Crystal  Space group  Case  Functional  Remark  Result
LaY3B24  P4/mmm  -  ML-DFT (r2SCAN)  -  resistivity ρ at 300 K 10.3 μΩ·cm
C2/c ZnSiO3(110) on R-3m PtCoO2(0001)  -  -  ML-r2SCAN+rVV10  this method failed a lab check  work of separation 2.70 J m⁻²
ScCrGa7CoC2  P4/nmm  -  ML-DFT-PBEsol  -  shear modulus G 77 GPa
tetragonal La2Pd2O5 (lanthanum palladium oxide)  #84  Mg_La defect, growth conditions giving the lowest defect formation energy  ML-r2SCAN with HSE06 band edges  further charges may be stable  defect formation energy E^f for a mid-gap Fermi level 1.15 eV
KInSb4  Pnma  at 300 K  ML-r2SCAN+rVV10  -  lattice contribution to thermal conductivity in the isotopically pure limit 1.29 W m⁻¹ K⁻¹
hexagonal Mg(0001)/tetragonal Bi2O2Se(112)  -  -  ML-r2SCAN+rVV10 with HSE06 band edges  this method failed a lab check  n-SBH -0.69 eV
In0.0625Al0.0625Ga0.875P/AlAs heterojunction grown on In0.8125Ga0.1875P(001)  -  -  ML-HSE06 + spin-orbit coupling  this method failed a lab check  valence band offset ΔEv (positive if lower in AlAs) 0.29 eV
Rh(111) bonded to CaTiO3(100)  -  -  ML-r2SCAN+rVV10 with HSE06 band edges  -  n-SBH 0.44 eV